compound; symmetry; system; functional; surface energy [J/m²]
cobalt monoselenide(0001) slab; P63/mmc, No. 194; -; ML-r2SCAN meta-GGA; 0.72
Gd(SO4)(OH); P21/c; (11-2) surface; ML-r2SCAN meta-GGA; 0.58
NdCo2Pd4InB(113) slab; P4mm, No. 99; -; ML-r2SCAN meta-GGA; 1.52
CsYSiS4(010) slab; P212121, No. 19; -; ML-r2SCAN meta-GGA; 0.29
WNi2Pt2(11-2) slab; C2/m, No. 12; -; ML-r2SCAN meta-GGA; 2.21
Hf2ZnAl2(001) slab; C2/m, No. 12; -; ML-r2SCAN meta-GGA; 1.73
CsCl4(100) slab; P21/c, No. 14; -; ML-r2SCAN+rVV10; 0.18
KGaOF2(131) slab; Pbcm, No. 57; -; ML-r2SCAN meta-GGA; 0.49
Gd11BiGa20O48(011) slab; F222, No. 22; -; ML-r2SCAN meta-GGA; 1.40
Sb3Bi(111) slab; Pm-3n, No. 223; -; ML-r2SCAN meta-GGA; 0.30
chromic oxide(110) slab; P4/mbm, No. 127; -; ML-r2SCAN meta-GGA; 1.27
Na2In2CO6(100) slab; I41/amd, No. 141; -; ML-r2SCAN+rVV10; 0.79
Li5TaO5; C2/m; (001) surface; ML-r2SCAN meta-GGA; 0.65
Hf3ZrN2; R-3m; (10-11) surface; ML-r2SCAN meta-GGA; 2.19
trisodium antimonate(011) slab; P2/c, No. 13; -; ML-r2SCAN meta-GGA; 0.73
Zr6V2Zn3C4N(010) slab; Fdd2, No. 43; -; ML-r2SCAN meta-GGA; 1.84
Rh4Al11(2-1-13) slab; R3, No. 146; -; ML-r2SCAN meta-GGA; 1.57
Pa2IrAl3(10-13) slab; P63/mmc, No. 194; -; ML-r2SCAN meta-GGA; 1.72
Y2InSi2(310) slab; P4/mbm, No. 127; -; ML-r2SCAN meta-GGA; 1.04
ZrNiB4(151) slab; Cmmm, No. 65; -; ML-r2SCAN meta-GGA; 2.20
Lu4Zn2CdSe9(110) slab; P-1, No. 2; -; ML-r2SCAN meta-GGA; 0.47
TbCrB4; Pbam; (001) surface; ML-DFT-LDA; 3.21
LiHgPuO5(001) slab; C2/c, No. 15; -; ML-r2SCAN meta-GGA; 0.40
Zr6VI11(001) slab; P-1, No. 2; -; ML-r2SCAN+rVV10; 0.14
LaCoGe(001) slab; Pnma, No. 62; -; ML-r2SCAN meta-GGA; 1.02
Tl2(PO4)(P2O7); Cc, No. 9; (100) surface; ML-r2SCAN meta-GGA; 0.51
Y6Zn8SnAu4(001) slab; Cm, No. 8; -; ML-r2SCAN meta-GGA; 1.17
Sm2Rh3Ga9(001) slab; Cmcm, No. 63; -; ML-r2SCAN meta-GGA; 1.42
Ca7Mg2Sb2Te6(12-32) slab; R-3m, No. 166; -; ML-r2SCAN+rVV10; 0.59
PdAu6(001) slab; Amm2, No. 38; -; ML-r2SCAN meta-GGA; 1.06
Ge6GaAl2(10-14) slab; R3m, No. 160; -; ML-r2SCAN meta-GGA; 1.03